Machine-learning estimates, not calculations

At the surrogate r²SCAN+rVV10 level, the Ir2Si(010)/Cr5B3(101) interface shows a work of separation per unit area of 5.13 J/m2.
According to surrogate r²SCAN+rVV10, the Fe(110)/FeAl3Si2(001) interface has a work of separation per unit area of 3.72 J/m2.
At the surrogate r²SCAN+rVV10 level, the NbIr(101)/ZrSi2(001) interface shows a work of separation per unit area of 3.79 J/m2.
According to surrogate r²SCAN+rVV10, the VB2(10-11)/Pa(110) interface has a work of separation per unit area of 4.03 J/m2.